Estimates, from a fitted model

Columns: ML-estimated average volume per atom [Å³]; ML-estimated total thermal conductivity [W/(m K)]
Re₂CuLuO₈ is 12.24 2.41
Na₄C₄I₂PS₄F₆ is 21.3 0.94
GeH14C6O2F4 is 9.15 1.62
Mg₆H₉SeN₂I (#14) is 14.09 2.04
K₃GeSe₃ is 31.2 0.92
Mo₅K₄H₄S₂O₂₃ is 14.30 1.33
PH₁₁C₃NO₄ is 8.52 1.69
Ir₂V₅Si is 13.51 12.3
Zr₄Zn₈Bi₁₆Ba₁₇O₅₇ is 16.63 0.85
PbHg₂La₂ is 28.6 8.3
NaYC₂O₆ is 11.74 2.69
Fe₂CeKAs is 23.9 2.54
Ca3SmInS6 is 23.0 1.06
V₂Sm₂As₂O₅ is 13.99 2.61
Zr₀.₃CaGe₀.₇F₆ is 15.85 2.18
Ru₆Zr₁₃K₄ is 24.9 14.4
ZrCsN₅ (#14) is 18.12 2.10
Gd₀.₇₇Bi₀.₂₃FeO₃ (#62) is 11.93 2.86
FeH₈C₄Cl₂O₃ is 11.43 1.98
WDy is 22.1 17.8
CsMg₃P₃O₈F₆ (#15) is 13.07 2.01
Ba3GaC3N3 is 20.8 1.81
K₇Pd₄C₁₆H₁₂O₆F₁₆ is 13.27 1.29
Bi₂MnO₆ is 12.61 2.59